ML-r2SCAN+rVV10 predicts that a cubic zinc sulfide (111)B/trigonal silica(10-10) junction (remark: this method failed a lab check) has a W_sep of 1.85 J/m². ML-DFT-HSE06 predicts that a monoclinic CaGeSiS4(001) slab (P2_1/m, No. 11) (from the bulk band edges) has an ionization energy of 6.40 eV.